According to ML-PBEsol+U, on the structure from r2SCAN, of the electrons alone, at long wavelengths, Cd₂InMo₃S₈ [R3̄m, rhombohedral] has a birefringence of 0.085.

At the ML-HSE level, CaGeH₁₂O₁₂P₆ [R3̄, rhombohedral] shows a birefringence of 0.025.

According to ML-HSE, B₂CaMoO₆ [R3̄, rhombohedral] has a birefringence of 0.160.

According to ML-r²SCAN, B₂CdFO₆RbZn₂ [P3̄1c, trigonal] has a birefringence of 0.108.

According to ML-HSE, Rb3ScNp2Te6 [C2/m] has a birefringence of 0.567.

According to ML-PBEsol+U, Mo₂O₇Sc₂ [I4₁/a, tetragonal] has a birefringence of 0.017.

At the ML-r2SCAN and HSE06 level, CoO₈P₂Ti [P1, triclinic] shows a birefringence of 0.052.

At the ML-r2SCAN, of the electrons alone, at long wavelengths level, CaAl2O4 [Pnma] shows a birefringence of 0.019.